Machine-learning estimates, not calculations

[estimated r2SCAN+rVV10] FePt (001) [P4/mmm]/Bi3Se4 (0001) [R-3m] stack: work of separation = 2.57 J/m²
[estimated r2SCAN+rVV10] Pm-3m YAg(100) on Fm-3m Au(111): work of separation = 3.58 J/m²
[estimated r2SCAN+rVV10] Fm-3m ScB12(100) on Pm-3m AuZn(111): work of separation = 2.05 J/m²
[estimated r2SCAN+rVV10] Fm-3m KH(100) on Fd-3m Si(111): work of separation = 0.55 J/m²
[estimated r2SCAN+rVV10] Mo2N (101) [I41/amd]/Cu3Sn (021) [Pmmn] stack: work of separation = 4.05 J/m²
[estimated r2SCAN+rVV10] Fm-3m Pd(111) on Fm-3m ErAs(100): work of separation = 2.81 J/m²
[estimated r2SCAN+rVV10] MgO (100) [Fm-3m]/GeS (100) [Pnma] stack: work of separation = 0.39 J/m²
[estimated r2SCAN+rVV10] LaCu2 (0001) [P6/mmm]/Y2C (10-14) [R-3m] stack: work of separation = 2.39 J/m²
[estimated r2SCAN+rVV10] BaSe (100) [Fm-3m]/InSb (110) [F-43m] stack: work of separation = 0.29 J/m²
[estimated r2SCAN+rVV10] Ta (100) [Im-3m]/InTe (100) [Fm-3m] stack: work of separation = 2.27 J/m²
[estimated r2SCAN+rVV10] Ag (111) [Fm-3m]/InNbO4 (110) [P2/c] stack (remark: this method failed a lab check: work of separation): work of separation = 0.96 J/m²
[estimated r2SCAN+rVV10] MoC (10-10) [P-6m2]/Ti2C (110) [Fd-3m] stack: work of separation = 4.44 J/m²
[estimated r2SCAN+rVV10] film of Au (001) on PdCoO2 (01−12) (delafossite type) (remark: this method has passed no lab check, and failed one on pairs that react): work of separation = 1.56 J/m²
[estimated r2SCAN+rVV10] Si (111) [Fd-3m]/BaCu4S3 (010) [Cmcm] stack: work of separation = 0.68 J/m²
[estimated r2SCAN+rVV10] Zr (10-11) [P63/mmc]/MgF2 (110) [P42/mnm] stack (remark: this method failed a lab check: work of separation): work of separation = 1.05 J/m²
[estimated r2SCAN+rVV10] CuZn(110) on MoO2(010) (tugarinovite structure) (remark: this method has passed no lab check, and failed one on pairs that react): work of separation = 0.9 J/m²
[estimated r2SCAN+rVV10] Al (111) [Fm-3m]/Cr5B3 (101) [I4/mcm] stack: work of separation = 3.88 J/m²
[estimated r2SCAN+rVV10] CoS2 (100) [Pa-3]/SrO (100) [Fm-3m] stack (remark: this method failed a lab check: work of separation): work of separation = 0.73 J/m²
[estimated r2SCAN+rVV10] Cu (100) [Fm-3m]/InSe (0001) [P63/mmc] stack (remark: this method failed a lab check: work of separation): work of separation = 0.77 J/m²
[estimated r2SCAN+rVV10] Pt2Si (101) [I4/mmm]/GeO2 (100) [P42/mnm] stack (remark: this method failed a lab check: work of separation): work of separation = 0.48 J/m²
[estimated r2SCAN+rVV10] NdGa2 (10-11) [P6/mmm]/ScGe2 (010) [Cmcm] stack: work of separation = 2.31 J/m²
[estimated r2SCAN+rVV10] CsN3 (110) [I4/mcm]/BeO (10-10) [P63mc] stack: work of separation = 0.14 J/m²
[estimated r2SCAN+rVV10] Fm-3m CoSi2(110) on Fm-3m PaN(100): work of separation = 2.79 J/m²
[estimated r2SCAN+rVV10] film of Bi (0001) on Si2N2O (010) (sinoite type) (remark: this method failed its lab check): work of separation = 0.43 J/m²
[estimated r2SCAN+rVV10] MoO2 (100) [P42/mnm]/NdCd (100) [Pm-3m] stack: work of separation = 3.42 J/m²
[estimated r2SCAN+rVV10] film of K (110) on Sr-terminated SrMoO3 (001) (cubic perovskite type) (remark: this method has passed no lab check, and failed one on pairs that react): work of separation = 0.37 J/m²
[estimated r2SCAN+rVV10] CuSe2 (010) [Pnnm]/Ni2Si (100) [Pnma] stack: work of separation = 2.11 J/m²
[estimated r2SCAN+rVV10] Ac (111) [Fm-3m]/Dy (0001) [P63/mmc] stack: work of separation = 1.66 J/m²
[estimated r2SCAN+rVV10] Ti5Si3 (10-10) [P63/mcm]/TaB (001) [Cmcm] stack: work of separation = 4.57 J/m²
[estimated r2SCAN+rVV10] Pt3Si (11-1) [C2/m]/NbRu (101) [P4/mmm] stack: work of separation = 4.52 J/m²
[estimated r2SCAN+rVV10] MgPd (111) [Pm-3m]/SrMoO4 (001) [I41/a] stack (remark: this method failed a lab check: work of separation): work of separation = 0.93 J/m²
[estimated r2SCAN+rVV10] ZrSi2 (021) [Cmcm]/NbAu2 (10-10) [P6/mmm] stack: work of separation = 3.62 J/m²